Predictions of a model fitted to DFT for materials that may not exist:

Formula & Functional & Film–substrate separation [Å] \\
\hline
Zn (0001) in contact with Ti-terminated Ti2SC (0001) & ML-r2SCAN+rVV10 & 2.22 \\
Tl (0001) in contact with Y2Si2O7 (110) & ML-r2SCAN+rVV10 & 2.65 \\
Re (0001) in contact with RuB2 (110) & ML-r2SCAN+rVV10 & 1.74 \\
Sn (100) in contact with B-terminated ScB2 (0001) & ML-r2SCAN+rVV10 & 2.20 \\